ML estimates for real and hypothetical materials (not simulated directly).

We ran ML-DFT-r2SCAN on InCuNiHf (F-43m) and found that its predicted band gap in the presence of spin-orbit coupling is 0.00 eV.